Crystal; Symmetry; Method; Lowest plasmon [eV]
SmFeZn; P4/nmm; ML-r²SCAN; 13.2